These calculated values have been blurred a little, so none is exact.

Method: approximate r²SCAN; property: E(d = 5.91 Å) − E(nearest pair) for q = 0 (lowest found); structure: the complex formed by C incorporated on the P sublattice and S incorporated on the P sublattice in zinc-blende InP (F-43m); value: -0.1 eV.
Next is the complex formed by La incorporated on the Hf sublattice and N incorporated on the O sublattice in monoclinic HfO2, where approximate r²SCAN puts the E(d = 4.36 Å) − E(nearest pair) for q = -2 (lowest found) at about -0.17 eV.
As for Nb on Mo's site next to Se on S's site in 2H-MoS2 (P63/mmc), the E(d = 3.98 Å) − E(nearest pair) for q = -1 (lowest found) with approximate r²SCAN comes out at 0.26 eV.
The approximate r²SCAN value of the E(d = 4.98 Å) − E(nearest pair) for q = +1 (lowest found) for the complex formed by F incorporated on the O sublattice and Ti incorporated on the Hf sublattice in monoclinic HfO2 (P21/c) is about 0.23 eV.
Turning to the complex formed by a substitutional S dopant and a substitutional Si dopant in α-Ge, the approximate r²SCAN E(d = 4.01 Å) − E(nearest pair) for q = +2 (lowest found) amounts to about -0.2 eV.
The short answer is that the approximate r²SCAN E(d = 4.22 Å) − E(nearest pair) for q = -2 (lowest found) for the complex formed by C incorporated on the O sublattice and Si incorporated on the Hf sublattice in orthorhombic HfO2 (Pca21) is 0.78 eV.
Approximate r²SCAN puts the E(d = 3.45 Å) − E(nearest pair) for q = +2 (lowest found) for the complex formed by F incorporated on the O sublattice and Sb incorporated on the Ge sublattice in rutile GeO2 at -0.5 eV.
In this work, the E(d = 3.64 Å) − E(nearest pair) for q = 0 (lowest found) for F on O's site next to Li on Mg's site in MgO (Fm-3m) at the approximate r²SCAN level is about 0.52 eV.
